Estimates, from a fitted model

# ML-estimated Debye temperature [K]; ML-estimated bulk modulus [GPa]; ML-estimated energy of formation [eV atom⁻¹]; ML-estimated highest optical phonon frequency [cm⁻¹]; ML-estimated thermal conductivity k [W/(m K)]
Zn0.57Fe0.43S (P63mc): 307 68 -0.8 360 4.1
LuICu4: 214 76 -0.37 250 15
HfTaZr: 163 110 -0.07 200 17
Ta2Pt0.8Pd0.2C: 315 280 -0.65 630 13
Y3La4Pt3: 174 57 -0.8 160 1.7
Co1.89Ni0.11Zn11: 350 110 -0.12 270 35
Nd3Co5O12 (Ia-3d): 489 170 -2.3 710 6.0
Al2SnOs: 318 140 -0.37 380 16
YTaNb (Im-3m): 185 100 0.01 220 14
Sr0.85Ba0.15Cu2GeSe4: 238 48 -0.8 280 0.72
LaNi2As1.2P0.8 (I4/mmm): 345 100 -0.9 300 13
Sr2CaP2: 283 41 -1.3 240 2.5
VSnPd2: 205 150 -0.41 200 8
GdNi3CuB: 373 150 -0.38 520 26
SbAuSi: 219 69 -0.07 400 4.3
Al9BaMn2: 417 73 -0.23 390 6.6